Estimates from a network trained on simulations for real and hypothetical materials

Calculations on Pd (100)/1L PtTe2 with ML-r2SCAN+rVV10 with HSE06 band edges (remark: this method failed a lab check) yield an electron barrier of 1.01 eV.
Calculations on Zr (10-10)/1L GaSe with ML-r2SCAN+rVV10 with HSE06 band edges (remark: this method failed a lab check) yield an electron barrier of 1.77 eV.
With ML-r2SCAN+rVV10 with HSE06 band edges, we obtain for RhTe2/1L ZrS2 (remark: this method failed a lab check) an electron barrier of 0.31 eV.
Calculations on monolayer HfSe2 on Al(110) with ML-r2SCAN+rVV10 with HSE06 band edges (remark: this method failed a lab check) yield an electron barrier of 0.20 eV.
With ML-r2SCAN+rVV10 with HSE06 band edges, we obtain for Cr (110)/1L GaTe (remark: this method failed a lab check) an electron barrier of 0.63 eV.
Calculations on HfN (100)/1L arsenene with ML-r2SCAN+rVV10 with HSE06 band edges (remark: this method failed a lab check) yield an electron barrier of 0.44 eV.
With ML-r2SCAN+rVV10 with HSE06 band edges, we obtain for ZrSiSe/1L HfSe2 (remark: this method failed a lab check) an electron barrier of 0.31 eV.
Calculations on Rh (111)/1L SnS2 with ML-r2SCAN+rVV10 with HSE06 band edges (remark: this method failed a lab check) yield an electron barrier of 0.43 eV.
Calculations on Ru (10-10)/1L ZrS3 with ML-r2SCAN+rVV10 with HSE06 band edges (remark: this method failed a lab check) yield an electron barrier of 0.17 eV.
Calculations on V (110)/1L PdSe2 with ML-r2SCAN+rVV10 with HSE06 band edges (remark: this method failed a lab check) yield an electron barrier of 1.13 eV.
With ML-r2SCAN+rVV10 with HSE06 band edges, we obtain for Au (111)/1L WSSe (Se side down) (remark: this method failed a lab check) an electron barrier of 1.15 eV.
With ML-r2SCAN+rVV10 with HSE06 band edges, we obtain for monolayer GaTe on Cd(0001) (remark: this method failed a lab check) an electron barrier of 0.36 eV.